Surrogate-model predictions

crystal & functional & remark & result \\
\hline
Cmcm ZrSi2(010) on Fd-3m YNi2(111) & estimated r²SCAN+rVV10 & - & ideal work of separation (W_sep) 3.78 J/m^2 \\
Pnma NaMgF3(010) on I-42d ZnGeP2(100) & estimated r²SCAN+rVV10 & - & ideal work of separation (W_sep) 0.59 J/m^2 \\
Pnma PdSi(011) on Pm-3m ScAl3(100) & estimated r²SCAN+rVV10 & - & ideal work of separation (W_sep) 2.42 J/m^2 \\
Pm-3m HoRh(111) on I4/mmm In(001) & estimated r²SCAN+rVV10 & - & ideal work of separation (W_sep) 2.66 J/m^2 \\
P6/mmm ZrB2(0001) on Pnnm NiSb2(010) & estimated r²SCAN+rVV10 & - & ideal work of separation (W_sep) 2.64 J/m^2 \\
Fm-3m Co(100) on P42/mnm MnF2(101) & estimated r²SCAN+rVV10 & this method failed a lab check: work of separation & ideal work of separation (W_sep) 0.94 J/m^2 \\
Fm-3m BaO(100) on R-3m Ba2NF(10-14) & estimated r²SCAN+rVV10 & - & ideal work of separation (W_sep) 1.05 J/m^2 \\
I4/mmm TiAl3(001) on Fm-3m Ni(111) & estimated r²SCAN+rVV10 & - & ideal work of separation (W_sep) 4.45 J/m^2 \\
C2/m TiO(20-1) on I4/mmm SrGa4(112) & estimated r²SCAN+rVV10 & - & ideal work of separation (W_sep) 1.52 J/m^2 \\
P6_3/mmc Cd(0001) on I4/mmm Ba2SnO4(001) & estimated r²SCAN+rVV10 & this method failed a lab check: work of separation & ideal work of separation (W_sep) 0.6 J/m^2 \\
P6_3/mmc Zr2InN(0001) on Cmc2_1 Si2N2O(100) & estimated r²SCAN+rVV10 & this method failed a lab check: work of separation & ideal work of separation (W_sep) 3.84 J/m^2 \\
P63/mmc Tc(0001) on I4/mcm Pt3Ge(101) & estimated r²SCAN+rVV10 & - & ideal work of separation (W_sep) 4.59 J/m^2 \\
Fm-3m Co2FeAl(111) on P6/mmm HfB2(11-20) & estimated r²SCAN+rVV10 & - & ideal work of separation (W_sep) 4.4 J/m^2 \\
Pm-3m MgAg(100) on I-42d CuInTe2(001) & estimated r²SCAN+rVV10 & this method failed a lab check: work of separation & ideal work of separation (W_sep) 1.36 J/m^2 \\
Fm-3m Co2FeAl(110) on I4/mmm NbPd3(112) & estimated r²SCAN+rVV10 & - & ideal work of separation (W_sep) 4.27 J/m^2 \\
LiF(110)–La(001) interface & estimated r²SCAN+rVV10 & this method failed a lab check: a work of adhesion's change between two substrates & separation work 0.62 J/m^2 \\